Estimated by a model fitted to DFT

a film of tetragonal ZrO2(100) on tetragonal Sr3SiO5(100) was studied in estimated r2SCAN+rVV10, where its interfacial work of separation equals 1.71 J/m2. Within estimated r2SCAN+rVV10, a film of cubic Au(110) on orthorhombic Sr2GeSe4(100) (remark: this method failed a lab check: work of separation) is found to have an interfacial work of separation of 0.88 J/m2. Within estimated r2SCAN+rVV10, a film of hexagonal Er(0001) on hexagonal Ti3SiC2(0001) is found to have an interfacial work of separation of 4.12 J/m2. a film of cubic RuAl(110) on cubic UO3(100) was studied in estimated r2SCAN+rVV10 (remark: this method failed a lab check: work of separation), where its interfacial work of separation equals 1.75 J/m2. Within estimated r2SCAN+rVV10, a film of tetragonal Ti3Ge(101) on hexagonal ZnO(11-20) (remark: this method failed a lab check: work of separation) is found to have an interfacial work of separation of 3.09 J/m2. a film of cubic Au(111) on tetragonal BiOBr(001) was studied in estimated r2SCAN+rVV10 (remark: this method failed a lab check: work of separation), where its interfacial work of separation equals 0.38 J/m2. a film of cubic MgAu(110) on hexagonal TaSi2(10-10) was studied in estimated r2SCAN+rVV10, where its interfacial work of separation equals 2.24 J/m2. Within estimated r2SCAN+rVV10, a film of tetragonal CoPt(100) on tetragonal MgSiAs2(110) (remark: this method failed a lab check: work of separation) is found to have an interfacial work of separation of 2.62 J/m2. a film of cubic ZrB12(111) on rhombohedral KLaTe2(0001) was studied in estimated r2SCAN+rVV10 (remark: this method failed a lab check: work of separation), where its interfacial work of separation equals 0.56 J/m2. Within estimated r2SCAN+rVV10, Re(0001) on LiCl(110) (rock salt structure) (remark: this method failed a lab check: a work of adhesion's change between two substrates) is found to have an interfacial work of separation of 0.5 J/m2. Within estimated r2SCAN+rVV10, a film of cubic Nb(110) on orthorhombic NiGe(001) is found to have an interfacial work of separation of 3.57 J/m2. Within estimated r2SCAN+rVV10, C2/m Ni3Sn4(001) on Fm-3m Ca(100) is found to have an interfacial work of separation of 1.84 J/m2.